Neither calculated nor measured, every value below is a machine-learned model's estimate of what the named method would find. Some random noise has been added.

Within surrogate HSE06, the pair dissociation energy (energy needed to split the neutral pair into isolated neutral defects) for the Hf vacancy and Fe substituting for Hf side by side in hafnon, HfSiO4 comes to 1.36 eV.
Result for interstitial Hf at the interface of SiGe(110) with an overlayer of Nb (remark: an idealized interface), surrogate r2SCAN level, bulk-to-interface segregation energy: -3.9 eV.
The table lists the surrogate HSE06 pairing energy (isolated neutral defects minus neutral pair, positive if bound) for the Mn_i defect paired with a single Ca atom replacing Sc at nearest-neighbour distance in Sc2O3 as about 4.64 eV.
Our surrogate r2SCAN estimate of the relaxed work of separation (impurity left on the energetically preferred surface) for the Bi(0001)/Mo2C(111) (ζ-Fe2N structure) interface with 5.4e14 atoms/cm² of N (remark: not checked against measurements) is 0.2 J/m².
Density functional theory with surrogate r2SCAN puts the segregation energy (minimum dopant energy over interface sites minus its energy within the semiconductor) for the CaGe/Ge(110) heterointerface hosting the Au interstitial (remark: an idealized interface) at -1.68 eV.
We consider a complex of one Pd atom in an interstitial position and the Cu interstitial at nearest-neighbour separation in ZrO2 (P21/c), for which the surrogate HSE06 neutral-state binding energy is 0.6 eV.
Next is an overlayer of Cu(111) on rutile-type IrO2(101) with 8.2 Cl atoms per square nanometre at the buried interface (remark: this method has passed no lab check, and failed one on pairs that react), where surrogate r2SCAN+rVV10 puts the relaxed adhesion energy (work per area to split the interface, minimized over which surface keeps the impurity) at about 0.9 J/m².
This section concerns the W(110)/YAlO3(010) (orthorhombic perovskite structure) interface with O at 2.7 atoms per nm² (remark: this method failed a lab check: a work of adhesion's change between two substrates), whose separation energy per unit area (after relaxation, impurity kept on the side that minimizes the energy) in surrogate r2SCAN+rVV10 is 2.8 J/m2.
System: monoclinic HfO2 containing the As-on-O substitution and Ru on the Hf sublattice as nearest neighbours; functional: surrogate HSE06; pair binding energy (neutral charge states, negative if unbound): 2.87 eV.
We report the surrogate HSE06 binding energy for the C-on-N substitution immediately neighbouring Cr on the B sublattice in cubic BN (remark: all defects neutral) as 1.8 eV.
The dopant segregation energy (best interface site relative to the semiconductor interior, negative if the interface is preferred) that surrogate r2SCAN assigns to Ga on the Ge sublattice at the junction of Y3Si5 and Ge(001) (remark: an idealized interface) is -0.8 eV.
In the surrogate HSE06 description of a vacancy whose nearest neighbours include three Zn and one Ga in silicon, the vacancy-dopant cluster binding energy (amount by which the neutral cluster lies below all its isolated neutral parts) is 6.47 eV.
Result for the nearest-neighbour pair of Ti on a host lattice site and one Au atom in place of a host Ge atom in Ge, surrogate HSE06 level, pair binding energy (neutral charge states, negative if unbound): 0.85 eV.
The surrogate r2SCAN+rVV10 data give the interfacial work of separation (both surfaces relaxed, impurity retained by the one that binds it more strongly) for an interface holding 11.5 Mn atoms per square nanometre between Ru(0001) and B-ended ZrB2(0001) (aluminium diboride structure) (remark: this method has passed no lab check, and failed one on pairs that react) as 5.37 J/m².
Q: What is the surrogate r2SCAN relaxed work of adhesion for the Ag(111)/rhombohedral perovskite-type LaAlO3(10-14) interface with B at a coverage of 0.82 ML (remark: not checked against measurements)? A: 0.8 J/m2.
In this work, the segregation energy per dopant atom for substitutional Se where amorphous Ba0.8La0.2O1.1 meets Si(001) (remark: an idealized interface; a learned potential made the glass) at the surrogate r2SCAN level is -1.5 eV.
